Estimates, from a fitted model

Columns: ML-estimated band gap [eV]; ML-estimated Debye temperature [kelvin]
RuAl2Ba8O14: 1.37 310
Al1.99Ge0.01O3 (C2/m): 7.32 910
Zn7Tb2K4Se8S4: 2.54 230
Hf3SiS8: 2.22 260
ZnGd2BaSe5: 2.03 220
YTeAgO (P4/nmm): 2.02 230
MgSrP: 1.17 340
CsTm3S5 (Pnma): 2.74 250